Estimated by a model fitted to DFT

Formula	Space group	Case	Theory	Result
wurtzite GaN	P6₃mc, #186	pair made of a selenium dopant on a nitrogen site and hydrogen in an interstitial position	ML-HSE06	binding energy (positive if they attract) (Se_N(+1) + H_i(+1) → Se_N–H_i(+2)) -0.51 eV
MgO	Fm-3m	Na on Mg's site next to interstitial Cl	surrogate HSE06	binding energy (positive if they attract) (Fermi level at the valence band's top) 0.69 eV
zinc-blende Si₀.₅Ge₀.₅	-	pair made of a cadmium dopant on a silicon site and an antimony dopant on a silicon site, ordered alloy	ML-estimated HSE06	binding energy (positive if they attract) (between neutral defects) 1.2 eV
ferroelectric orthorhombic HfO₂	-	pair made of a manganese dopant on a hafnium site and a tungsten dopant on a hafnium site	surrogate HSE06	binding energy (positive if they attract) (Fermi level at the conduction band's bottom) -1.66 eV
β-Si₃N₄	P6₃/m, #176	pair made of an arsenic dopant on a silicon site and a tellurium dopant on a nitrogen site	ML-estimated HSE06	binding energy (positive if they attract) (Fermi level at mid-gap) 0.64 eV
alpha-quartz GeO2	P3121	C on Ge's site next to interstitial K	ML-estimated HSE06	binding energy (positive if they attract) (C_Ge(0) + K_i(+1) → C_Ge–K_i(+1)) 0.48 eV
diamond-cubic Ge	-	pair made of lithium in an interstitial position and lithium in an interstitial position	estimated HSE06	binding energy (positive if they attract) (Fermi level at mid-gap) -0.24 eV
antiferrodistortive TiSrO₃	-	pair made of a zirconium dopant on a titanium site and carbon in an interstitial position	estimated HSE06	binding energy (positive if they attract) (between neutral defects) 0.05 eV
cubic diamond (C)	-	pair made of a substitutional hafnium dopant and a substitutional lanthanum dopant	surrogate HSE06	binding energy (positive if they attract) (Hf_C(0) + La_C(+1) → Hf_C–La_C(+1)) 3.89 eV
α-SnO	P4/nmm	Fe on Sn's site next to interstitial N	ML-estimated HSE06	binding energy (positive if they attract) (Fe_Sn(+1) + N_i(-1) → Fe_Sn–N_i(0)) 0.78 eV
w-AlN	-	pair made of an iron dopant on an aluminum site and a lithium dopant on an aluminum site	ML-predicted HSE06	binding energy (positive if they attract) (Fe_Al(-1) + Li_Al(-2) → Fe_Al–Li_Al(-3)) -1.01 eV
bixbyite In₂O₃	Ia3̄, #206	pair made of a calcium dopant on an indium site and a fluorine dopant on an oxygen site	estimated HSE06	binding energy (positive if they attract) (Fermi level at mid-gap) 0.73 eV
alpha-Al₂O₃	R3̄c, #167	pair made of a calcium dopant on an aluminum site and a tin dopant on an aluminum site	ML-predicted HSE06	binding energy (positive if they attract) (Ca_Al(0) + Sn_Al(+1) → Ca_Al–Sn_Al(+1)) 0.29 eV
3C-SiC	F4̄3m, #216	pair made of a chlorine dopant on a carbon site and chlorine in an interstitial position	surrogate HSE06	binding energy (positive if they attract) (between neutral defects) 1.99 eV
cubic Y₂O₃	-	pair made of potassium in an interstitial position and an yttrium self-interstitial	estimated HSE06	binding energy (positive if they attract) (K_i(+1) + Y_i(0) → K_i–Y_i(+1)) 0.3 eV
rhombohedral AlLaO₃	-	pair made of a calcium dopant on an aluminum site and carbon in an interstitial position	surrogate HSE06	binding energy (positive if they attract) (Fermi level at the valence band's top) 0.02 eV
h-BN	P63/mmc	B on N's site next to F on N's site	estimated HSE06	binding energy (positive if they attract) (between neutral defects) 2.7 eV
baddeleyite (ZrO₂)	-	pair made of a copper dopant on a zirconium site and a tin dopant on a zirconium site	ML-HSE06	binding energy (positive if they attract) (Fermi level at the host's own trapped hole's level) 0.22 eV
zinc-blende GaAs	-	pair made of a silicon dopant on an arsenic site and fluorine in an interstitial position	estimated HSE06	binding energy (positive if they attract) (Si_As(-1) + F_i(+1) → Si_As–F_i(0)) 0.92 eV
HfZrO4	Pc	Sc on Zr's site next to interstitial O, an ordered alloy	estimated HSE06	binding energy (positive if they attract) (Sc_Zr(0) + O_i(+2) → Sc_Zr–O_i(+2)) 0.71 eV
monoclinic Ga₂O₃	-	pair made of an iron dopant on a gallium site and a silicon dopant on a gallium site	ML-predicted HSE06	binding energy (positive if they attract) (Fe_Ga(0) + Si_Ga(+1) → Fe_Ga–Si_Ga(+1)) 0.02 eV
alpha-quartz SiO₂	-	pair made of a silicon vacancy defect and potassium in an interstitial position	estimated HSE06	binding energy (positive if they attract) (v_Si(-4) + K_i(+1) → v_Si–K_i(-3)) 5.21 eV
zinc-blende ZnSe	F4̄3m, #216	pair made of an arsenic dopant on a selenium site and hydrogen in an interstitial position	surrogate HSE06	binding energy (positive if they attract) (between neutral defects) 3.05 eV
zinc-blende AlAs	F-43m	Sr on Al's site next to interstitial N	ML-estimated HSE06	binding energy (positive if they attract) (between neutral defects) 0.89 eV
ZnGaInO₄	P2/m, #10	pair made of a lanthanum dopant on a zinc site and a rhenium dopant on a gallium site, ordered alloy	surrogate HSE06	binding energy (positive if they attract) (between neutral defects) 0.18 eV
zincite (ZnO)	-	pair made of a chlorine dopant on an oxygen site and nickel in an interstitial position	estimated HSE06	binding energy (positive if they attract) (Cl_O(+1) + Ni_i(+2) → Cl_O–Ni_i(+3)) -1.14 eV